Approximate values: calculated results with some random noise added.

What does approximate r²SCAN+rVV10 with HSE06 band edges give for the valence band offset of Bi₂SiO₅ with respect to MgGeAs₂ of Bi₂SiO₅(110)/MgGeAs₂(110)? about -2.4 eV.
The approximate HSE06 value of the complex binding energy (energy cost of separating the pair) for Fermi level in the middle of the gap for an aluminum–vacancy defect pair (Al_{Ga}–V_{Ga}) in monoclinic gallia (remark: the host may rearrange around Al_Ga–v_Ga(-2); Al_Ga–v_Ga can rearrange into a lower defect; the host may rearrange around v_Ga(-2); v_Ga can rearrange into a lower defect) is about -0.04 eV.
Approximate HSE06 solute segregation energy ΔE_seg referenced to a bulk-like site in Si for Na as an interstitial at the interface of GaP on Si(001) (1.69×10¹⁴ per cm²): about -0.05 eV.
Note on interstitial O next to interstitial O in bixbyite In2O3 (Ia-3): (0/2−) thermodynamic transition level above the valence band edge with approximate PBE0 is about 2.9 eV.
What does approximate HSE06 give for the (2+/1+) thermodynamic transition level above the valence band edge of a hafnium–lithium defect pair (Hf_{Ga}–Li_{Ga}) in β-gallia? about 0.35 eV.
Applied to Si(111)/ZnSiO₃(100), approximate r²SCAN+rVV10 with HSE06 band edges gives the conduction band offset of Si with respect to ZnSiO₃ as -1.33 eV.
The entry for ZrOs₂ in contact with Si(111) (remark: this method failed its lab check) records the approximate r²SCAN with HSE06 band edges electron barrier height as about 0.51 eV.
